Surrogate-model predictions

Within ML-HSE06, one C atom in an interstitial position directly beside a single Nb atom replacing Al in α-Al2O3 is found to have a defect-pair binding energy for Nb_Al(-1) + C_i(-2) → Nb_Al–C_i(-3) of 0.94 eV.

Within ML-estimated HSE06, the H interstitial in the first coordination shell of Na at a site normally held by C in diamond (C) is found to have a binding energy (attraction positive) for Na_C(-2) + H_i(0) → Na_C–H_i(-2) of 3.97 eV.

C replacing a Ge atom paired with Sb at a Ge site in diamond-cubic Ge in Fd-3m was studied in ML-HSE06, where its binding energy (positive if they attract) (C_Ge(0) + Sb_Ge(+1) + e⁻ → C_Ge–Sb_Ge(0)) equals 0.06 eV.

Within ML-HSE06, Hf on Ga's site next to Li on Ga's site in wurtzite GaN in P63mc is found to have a binding energy with pair and constituents neutral of 3.36 eV.

Cu on In's site next to a vacancy of O in bixbyite In2O3 was studied in ML-HSE06, where its pair binding energy at total charge +2 equals 0.92 eV.

Within ML-estimated HSE06, Ca on Ga's site next to Sc on Zn's site in crystalline InGaZnO4, with Ga and Zn ordered in rows is found to have a binding energy (positive if they attract) (Ca_Ga(-1) + Sc_Zn(+1) → Ca_Ga–Sc_Zn(0)) of 0.42 eV.

Within estimated HSE06, the complex formed by a Mg substitutional on Si and a vanadium substitutional on C in 4H-silicon carbide is found to have an Eb for neutral pair from neutral constituents (energy cost of separating the pair) of 3.32 eV.

Within estimated HSE06, a N_O substitution next to Te at an O site in zircon, ZrSiO4 is found to have a binding energy of the neutral pair of 0.62 eV.

Within surrogate HSE06, the Li_i defect as a nearest neighbour of the Ta-on-Ga substitution in zinc-blende GaAs in F-43m is found to have a charge-neutral pair binding energy of 0.19 eV.

Within ML-predicted HSE06, the In_Si-Ni_Si pair in diamond cubic Si in Fd-3m is found to have a complex binding energy for total charge -1 of 0.65 eV.

A nearest-neighbor pair of a Te_O substitution and Mg replacing a Ti atom in rutile TiO2 was studied in surrogate HSE06, where its fixed-charge binding energy for Mg_Ti(-2) + Te_O(+6) → Mg_Ti–Te_O(+4) equals 1.28 eV.

The F_As-F_As complex in cubic BAs in F-43m was studied in estimated HSE06, where its binding energy (positive if they attract) (F_As(+1) + F_As(+1) → F_As–F_As(+2)) equals 1.22 eV.